Estimates, from a fitted model

Columns: ML-estimated formation enthalpy [eV/atom]; ML-estimated shear modulus G [GPa]; ML-estimated thermal conductivity [W m⁻¹ K⁻¹]; ML-estimated bulk modulus [gigapascals]; ML-estimated highest phonon frequency ω_max [cm-1]
LuO3Ir, -2.3, 79, 6.2, 220, 650
Cl6K3Sb, -1.7, 6.5, 0.62, 14, 276
potassium gallium nitride (K3GaN2), -0.26, 18.2, 2.69, 41, 611
RbHCl2, -1.5, 6.7, 1.08, 14, 1354
Ba4Sb2S, -1.5, 18.3, 0.68, 32, 235
RbI0.9Br0.1O2F2, -1.5, 9.6, 0.51, 20, 778
Cu-Hf compound CuHf, -0.19, 49.3, 29.3, 120, 162
scandium dioxide, -3.3, 88, 11.3, 200, 855
CrNi3, 0.00, 94, 33.8, 190, 276
MgSCl6O7, -0.75, 7.7, 1.60, 15, 1141
CsNO2, -1.0, 6.2, 1.20, 16, 1345
SeF2, -1.4, 8.8, 1.59, 16, 594
NaH4Cs4IO5, -1.5, 8.4, 0.65, 20, 2217
cobalt arsenide (Co3As), -0.14, 57, 8.1, 150, 305
Y-Pb compound Y4Pb3, -0.68, 32.2, 1.22, 57, 177
SnSiO4, -2.5, 78, 19.6, 130, 1037
monoclinic Cr3GeS2 (C2/m), -0.56, 55, 2.29, 90, 370
Ba10Cd2Ge7O26, -2.6, 34.6, 1.60, 80, 832
Te5Rh, -0.22, 25.5, 10.4, 46, 208
barium terbium platinum oxide (BaTb2PtO5), -3.0, 64, 2.06, 150, 698
Na3Al2H6N5, -0.65, 24.8, 3.30, 38, 2911
gold(III) selenide, 0.00, 13.6, 1.28, 32, 228
TlAg9S5, -0.14, 12.8, 0.219, 54, 294
RbSb2Te2I3, -0.52, 8.5, 0.438, 17, 175
Si4C3, -0.29, 165, 148, 200, 867
Na4Fe2Ni2Cr2O13, -1.8, 31.3, 2.64, 67, 834
Ti2Nb, -0.03, 25.1, 13.8, 120, 276
Sr2Eu3Ga2ClO9, -3.0, 50.1, 3.44, 110, 657
CsTeAuCl8, -0.9, 5.1, 0.496, 11, 400
Ru-Pb compound Ru3Pb, 0.29, 64, 15.5, 210, 206
Cr5FeAgS9, -0.79, 35.5, 2.41, 90, 393
tungsten zirconium oxide (W0.99Zr0.01O2), -2.1, 111, 14.2, 270, 686